Surrogate-model predictions

compound  theory  interfacial work of separation [J m⁻²]
cubic Nb3Ge(111)/bcc Nb(111) junction  estimated r²SCAN+rVV10  4.09